A fitted model's guesses for known or invented materials (not first-principles results):

[ML-r²SCAN with HSE06 band edges] C8H8ClNO (#9), H antisite on the C site (HC) (remark: further charges may be stable): (0/−) defect level above the top of the valence band = 2.16 eV